Crystal & Symmetry & Functional & min. plasma freq. [eV] \\
\hline
ZrIrPd2 & P4/mmm & ML-r²SCAN & 4.15 \\
Mg8In2Bi & C2/m & ML-r²SCAN & 5.61 \\
tetragonal Al1 Cr1 Mo1 & I4mm & ML-r²SCAN & 1.56 \\
monoclinic Ca1 Cu1 Sn1 Te3 & P2$_1$/m & ML-r2SCAN+rVV10 & 1.32 \\
Ba5Sc2Cd3Bi11 & P63/mmc & ML-r2SCAN+rVV10 & 0.65 \\
rhombohedral Cu1 Fe1 Zn2 & R-3m & ML-r²SCAN & 3.40 \\
YMg2Au4Zn & R-3m & ML-r²SCAN & 5.12 \\
Y3Pt2Ge3 & Cmcm & ML-r²SCAN & 2.14 \\